{"compound": "2L-AuI", "method": "ML-r²SCAN+rVV10", "remark": "this method failed a lab check", "W_sep [J/m^2]": 0.26}
{"compound": "ML WSe2 in contact with Ni (100)", "method": "ML-r²SCAN+rVV10", "work per unit area to rigidly separate the interface [J/m^2]": 1.2}
{"compound": "BaScPuO6", "space_group": "P-31c, #163", "method": "ML-r²SCAN+U", "estimated band-gap energy [eV]": 2.2}
{"compound": "Cu2AlSe4", "space_group": "P-42m, #111", "method": "ML-r²SCAN+rVV10", "shear modulus [GPa]": 13}
{"compound": "Sr5Ga6O14", "space_group": "P21/c, #14", "system": "Y_Sr", "method": "ML-HSE06", "remark": "further charges may be stable", "E(0/+) - E_VBM [eV]": 4.8}
{"compound": "Ag3Y2SbTe6", "space_group": "C2/m, #12", "method": "ML-HSE06", "estimated band-gap energy [eV]": 0.9}
{"compound": "K3LiRhO4", "space_group": "C2/c", "system": "neutral O vacancy, O-rich", "method": "ML-r2SCAN", "formation energy [eV]": 2.9}
{"compound": "Al5Zn15Rh12", "space_group": "Fddd, #70", "method": "ML-r2SCAN", "ΔH_f [eV atom⁻¹]": -0.6}
{"compound": "amorphous Al2O3/crystalline RhIr interface", "method": "ML-r2SCAN", "remark": "a learned potential made the glass", "unrelaxed W_ad [J/m^2]": 1.2}
{"compound": "Rb2LaSbTe4", "space_group": "C2, #5", "system": "(310) slab", "method": "ML-r²SCAN+rVV10", "γ_surf [J/m^2]": 0.3}
{"compound": "CuAl2VN4", "space_group": "I-42m, #121", "method": "ML-r2SCAN", "average LTC at 300 K excluding isotope scattering, from r2SCAN Boltzmann transport calculations [W/(m K)]": 31}
{"compound": "Sn-terminated SrSnO3 (010) with a Na (110) overlayer", "method": "ML-r²SCAN+rVV10 with HSE06 band edges", "electron Schottky barrier [eV]": -0.1}
{"compound": "Cs2Rb2PtO4", "space_group": "C2/m, #12", "method": "ML-r2SCAN", "compression modulus [GPa]": 30}
{"compound": "AlZn4In4Ga3Te4S12", "space_group": "P-1, #2", "method": "ML-r²SCAN and r²SCAN+rVV10", "low-frequency dielectric constant": 10}
{"compound": "La2Y5Hf6N15", "space_group": "Cm, #8", "system": "(110) slab", "method": "ML-r2SCAN", "γ_surf [J/m^2]": 1.5}
{"compound": "Y8P3Te4Se", "space_group": "R-3m, #166", "method": "ML-optB86b-vdW", "estimated band-gap energy [eV]": 0.0}